Values estimated by a neural network (not calculations):

crystal; functional; remark; work of separation W_sep [J m-2]
orthorhombic Ba2PdF6(100)/InSe(0001) [P-6m2] interface; ML-r2SCAN+rVV10; this method failed a lab check; 0.2
F-43m YNiSb(110) on Fd-3m Si(111); ML-r2SCAN+rVV10; this method failed a lab check; 2.3
orthorhombic Ag3Sn(100)/rhombohedral KPrO2(0001) interface; ML-r2SCAN+rVV10; this method failed a lab check; 0.4
cubic ZrIr3(111)/trigonal BaMg2As2(0001) interface; ML-r2SCAN+rVV10; this method failed a lab check; 2.2
hexagonal MoN(10-10)/triclinic HfZrO4(101) [baddeleyite (-101)] interface; ML-r2SCAN+rVV10; this method failed a lab check; 2.2
orthorhombic Ni3B(010)/hexagonal GaS(0001) interface; ML-r2SCAN+rVV10; this method failed a lab check; 1.3
rhombohedral Bi(0001)/tetragonal TaP(001) interface; ML-r2SCAN+rVV10; this method failed a lab check; 2.3
Fd-3m LaNi2(100) on Pmmn TaNi3(010); ML-r2SCAN+rVV10; this method failed a lab check; 4.0
monoclinic TiS3(10-1)/β-PbF2(110) interface; ML-r2SCAN+rVV10; this method failed a lab check; 0.3
NaCl-type HoN(100)/cubic Si(110) interface, fit 3; ML-r2SCAN+rVV10; this method failed a lab check; 1.4
cubic YZn(110)/cubic TaN(100) interface; ML-r2SCAN+rVV10; this method failed a lab check; 2.4
bcc Mo(100)/monoclinic Co2Al9(101) interface; ML-r2SCAN+rVV10; this method failed a lab check; 4.7
cubic NaBr(100)/cubic KZnF3(100) interface; ML-r2SCAN+rVV10; this method failed a lab check; 0.7
monoclinic NbAs2(20-1)/rhombohedral MoS2(0001) interface; ML-r2SCAN+rVV10; this method failed a lab check; 0.4
Fm-3m Li2Te(111) on P63/mmc BaAgP(0001); ML-r2SCAN+rVV10; this method failed a lab check; 0.7
I-42d SiO2(110) on Pmn21 Ag3AsS4(010); ML-r2SCAN+rVV10; this method failed a lab check; 1.0
cubic MgAl2O4(100)/α-Ti2Se(100) interface; ML-r2SCAN+rVV10; this method failed a lab check; 2.8
cubic MgPd(110)/cubic BAs(111)A interface, fit 3; ML-r2SCAN+rVV10; this method failed a lab check; 2.1
orthorhombic AlGaN2(100) [wurtzite (11-20)]/orthorhombic RuB2(100) interface; ML-r2SCAN+rVV10; this method failed a lab check; 2.9
Fm-3m Ag(110) on P-3m1 BaMg2Bi2(10-11); ML-r2SCAN+rVV10; this method failed a lab check; 1.1
hexagonal Sm(0001)/hexagonal Ti(10-10) interface; ML-r2SCAN+rVV10; this method failed a lab check; 2.9
P6/mmm ThIr5(0001) on R-3c Ga2O3(0001); ML-r2SCAN+rVV10; this method failed a lab check; 2.3
R-3m GaGeTe(0001) on Fddd Sc2Te3(001), fit 2; ML-r2SCAN+rVV10; this method failed a lab check; 0.2
body-centered tetragonal In(001)/L12 CuAu3(111) interface; ML-r2SCAN+rVV10; this method failed a lab check; 1.8
cubic Ir(111)/rhombohedral Ca2AsI(10-14) interface; ML-r2SCAN+rVV10; this method failed a lab check; 1.7
orthorhombic Al4CO4(110)/orthorhombic Ta3N5(110) interface; ML-r2SCAN+rVV10; this method failed a lab check; 1.5
P4/nmm SrTiN2(001) on Pnma LaAsTe(001); ML-r2SCAN+rVV10; this method failed a lab check; 0.9
cubic SrF2(111)/orthorhombic BaTiO3(100) interface; ML-r2SCAN+rVV10; this method failed a lab check; 0.9
rhombohedral AlF3(0001)/hexagonal ZnS(0001)A [4H polytype] interface; ML-r2SCAN+rVV10; this method failed a lab check; 1.0
Fm-3m SrO(100) on Pca21 Bi2MoO6(100); ML-r2SCAN+rVV10; this method failed a lab check; 1.0
rhombohedral Sb(0001)/hexagonal ZnS(10-10) [4H polytype] interface; ML-r2SCAN+rVV10; this method failed a lab check; 0.4
Pmn21 Ag3PS4(100) on R-3m KTbS2(0001), fit 2; ML-r2SCAN+rVV10; this method failed a lab check; 0.4